ErCuPb in P63/mmc / ML-HSE06 (remark: 4f levels left out) / predicted band gap: 0.00 eV
Hg0.25Zn0.75S0.9375Te0.0625/AlAs heterojunction, strained to GaAs (001) / ML-HSE06+SOC (remark: this method failed a lab check) / electron barrier from the first layer into the second: 0.59 eV